Within ML-r2SCAN+rVV10, OsAs2 (space group Pnnm) is found to have an E_form of -0.3 eV/atom.
monoclinic GaSnTaO6 (space group P2/c) was studied in ML-DFT (r2SCAN), where its E_form equals -2.4 eV/atom.